Neural-network predictions for known or invented materials (not simulated directly):

ML-r2SCAN+U run on orthorhombic Na2W2O7 in Ima2 finished: volume = 12.8 Å³/atom
ML-r2SCAN+rVV10 run on trigonal PtTi2B6 in P-31m finished: width of hyperbolic range = 0.000 eV
ML-r2SCAN run on monoclinic TlSbF4 in P21/c finished: bulk over shear modulus = 2.91
ML-r2SCAN run on orthorhombic La2InSb in Imma finished: resistivity times mean free path = 35.9 ×10⁻¹⁶ Ω m²
ML-r2SCAN run on tetragonal Y4Si2O7S3 in I41/amd finished: predicted least direct gap slope with log volume = -0.40 eV
ML-r2SCAN run on triclinic Mn7Al3 in P-1 finished: interband ε2 (5 eV) = 8.28
ML-r2SCAN run on rhombohedral YTiNb2N4 in R3m finished: interband ε2 (1 eV) = 29.6
ML-r2SCAN+rVV10 run on orthorhombic TiZn2O7 in C2221 finished: volume = 10.7 Å³/atom